ML-r²SCAN gives C4 S3 Sb2 Te3 Zr12 (No. 187) a θ_D of 419 K. ML-r²SCAN gives Fe2 Si6 Y5 (No. 166) a θ_D of 452 K. ML-r²SCAN gives Hf1 Mn1 Sn1 (No. 129) a θ_D of 261 K. ML-r²SCAN gives Al1 Mg1 Sr1 (No. 74) a θ_D of 340 K. ML-r²SCAN gives TiFe2B2 (I4/mmm) a θ_D of 758 K. ML-r²SCAN predicts that CeMnAl3 (I4mm) has a θ_D of 401 K. ML-r²SCAN predicts that Au11 La1 Pt1 (No. 12) has a θ_D of 147 K. ML-r²SCAN gives MnMo4Se8 (C2/m) a θ_D of 282 K. ML-r²SCAN predicts that O10 P2 Pb2 Po1 (No. 2) has a θ_D of 279 K. ML-r²SCAN gives Ga3 P1 Ru2 (No. 6) a θ_D of 428 K. ML-r²SCAN predicts that Al3 Ti1 Zn4 (No. 129) has a θ_D of 410 K. ML-r²SCAN predicts that Ga2 Mn2 Si1 (No. 164) has a θ_D of 401 K. ML-r²SCAN+U predicts that sodium yttrium pyrophosphate (NaYP2O7) (No. 14) has a θ_D of 417 K. ML-r²SCAN gives As1 O1 Ru1 Y1 (No. 129) a θ_D of 350 K. ML-r²SCAN predicts that Ag1 Au3 Cu6 Ir1 Pd1 (No. 166) has a θ_D of 253 K. ML-r²SCAN+U gives F12 Hg1 Mn2 Ni1 (No. 93) a θ_D of 316 K. ML-r²SCAN gives Ir1 Sc3 Zn2 (No. 65) a θ_D of 343 K. ML-r²SCAN predicts that In5 Mo4 Nb1 (No. 123) has a θ_D of 297 K. ML-r²SCAN+rVV10 gives Ag1 Cl6 Pt1 (No. 15) a θ_D of 166 K. ML-r²SCAN gives Al2 Ca3 La12 Mg3 Ru2 Zn11 (No. 189) a θ_D of 217 K. ML-r²SCAN gives Nb1 Ru1 Zn4 (No. 156) a θ_D of 401 K. ML-r²SCAN predicts that CuZnScO3 (R3m) has a θ_D of 433 K. ML-r²SCAN predicts that Hf2B2O7 (Pnma) has a θ_D of 602 K. ML-r²SCAN gives Sc2RuGa8 (P4/mmm) a θ_D of 356 K.